Au3Zn on H-terminated diamond(001)
functional: ML-DFT-r2SCAN
interfacial energy σ: 0.8 J/m2

In3SnO [Pmm2]
functional: ML-DFT (LDA)
shear modulus G: 16 GPa

ScSe/GaSb(100) stack
functional: ML-DFT-r2SCAN
interfacial energy σ: 0.2 J/m2

(201) K4H3Cl surface [Cmmm]
functional: ML-r²SCAN+rVV10
surface formation energy: 0.3 J/m2

amorphous SiO2/HfO2 with a mixed-oxide dipole layer (75% Tb, 25% Gd)
functional: ML-DFT-r2SCAN
remark: a learned potential made the glass; this method failed a lab check; the HfO2 is largely crystalline
ΔVth: -0.42 V

PtGe(001)/FeSi(110) interface
functional: ML-r²SCAN+rVV10 with HSE06 band edges
remark: this method failed a lab check
ΦBn: 0.8 eV

(100) SrInFeHg2S6 surface [P2]
functional: ML-RPBE
DFT (RPBE) adsorption energy for Cl*: 0.1 eV

(10-12) LaCu2 surface [P6/mmm]
functional: ML-DFT-r2SCAN
workfunction: 3.0 eV

palladium containing dissolved titanium at 900 kelvin
functional: ML-DFT-r2SCAN
free energy of grain boundary segregation: 0.0 eV

KUBS4 [P21/m], Cl_S
functional: ML-r²SCAN+rVV10 with HSE06 band edges
remark: further charges may be stable
(0/+1) level relative to the valence band maximum: 1.5 eV

MgGe2O5 [Cmcm], O_i
functional: ML-r²SCAN with HSE06 band edges
remark: further charges may be stable
(0/+1) level relative to the valence band maximum: 1.4 eV

(01-12) TlErSe2 surface [R-3m]
functional: ML-DFT-r2SCAN
remark: 4f levels left out
ionization potential: 5.2 eV

(100) Li3TiV2O6 surface [C2/m]
functional: ML-DFT-r2SCAN
surface formation energy: 1.1 J/m2

a-Zr52Cr36Si12
functional: ML-DFT-r2SCAN
remark: a learned potential made the glass
density ρ: 6.2 g/cm3

Ba7MgTi8O24 [I4mm], O migration by the vacancy mechanism, charge: -2, path: the easiest
functional: ML-HSE06 on a learned potential's paths
migration barrier: 0.6 eV

Ra2GdNbSi3O12 [P-1]
functional: ML-DFT-r2SCAN
high-frequency dielectric constant: 3.3